Surrogate-model predictions

* Fm-3m Rh(100) on Fm-3m Ir2P(111): ML-r2SCAN+rVV10 work per unit area to separate the interface into two free surfaces 4.23 J/m^2
* Fm-3m Co(100) on Pna21 CdP2(110): ML-r2SCAN+rVV10 (remark: this method failed a lab check: work of separation) work per unit area to separate the interface into two free surfaces 2.92 J/m^2
* film of Pnma ZrGe (001) on P6_3mc CdSe (11-20): ML-r2SCAN+rVV10 (remark: this method failed a lab check: work of separation) work per unit area to separate the interface into two free surfaces 0.85 J/m^2
* Pmn21 TaIrTe4(001) on Pmn21 Cu3PSe4(010): ML-r2SCAN+rVV10 (remark: this method failed a lab check: work of separation) work per unit area to separate the interface into two free surfaces 0.41 J/m^2
* P-3m1 CaZn2As2(0001) on P-421m BaS3(100): ML-r2SCAN+rVV10 work per unit area to separate the interface into two free surfaces 0.67 J/m^2
* Pm-3m CsAu(110) on Fd-3m CoAl2O4(110): ML-r2SCAN+rVV10 work per unit area to separate the interface into two free surfaces 0.76 J/m^2
* film of Im-3m Nb (110) on Pm-3m TmTl (111): ML-r2SCAN+rVV10 work per unit area to separate the interface into two free surfaces 2.64 J/m^2
* film of Fddd TiGe2 (010) on Pm-3m ScAl3 (111): ML-r2SCAN+rVV10 work per unit area to separate the interface into two free surfaces 2.29 J/m^2
* film of P6/mmm AlB2 (0001) on Pm-3n Mo3Si (100): ML-r2SCAN+rVV10 work per unit area to separate the interface into two free surfaces 3.7 J/m^2
* film of I-42m Ag2BaGeS4 (110) on Immm RbO (011): ML-r2SCAN+rVV10 work per unit area to separate the interface into two free surfaces 0.55 J/m^2
* film of Pm-3m MgAg (111) on Fm-3m VH2 (110): ML-r2SCAN+rVV10 work per unit area to separate the interface into two free surfaces 2.06 J/m^2
* Pm-3m PrCd(100) on I-42d CuBSe2(101): ML-r2SCAN+rVV10 (remark: this method failed a lab check: work of separation) work per unit area to separate the interface into two free surfaces 2.49 J/m^2